ML estimates for known or invented materials (not first-principles results).

a-Sn0.88Zn0.07Al0.05O1.905 by ML-r2SCAN+rVV10 (remark: a learned potential made the glass) => ΔEf -1.8 eV atom⁻¹
AlGaAs (93.75% Al)/SiSn (3.125% Sn) heterostructure grown on Si0.09375Ge0.90625(001) by ML-HSE06 + spin-orbit coupling (remark: this method failed a lab check) => valence band offset (Al0.9375Ga0.0625As relative to Si0.96875Sn0.03125) -0.5 eV
La4CuAl3O12(0001) slab [R-3c, rhombohedral], from the bulk band edges by ML-DFT-r2SCAN => ionisation energy 5.9 eV
Ti6AuC4 [Cmcm, orthorhombic] by ML-DFT-r2SCAN => rigidity modulus 126 GPa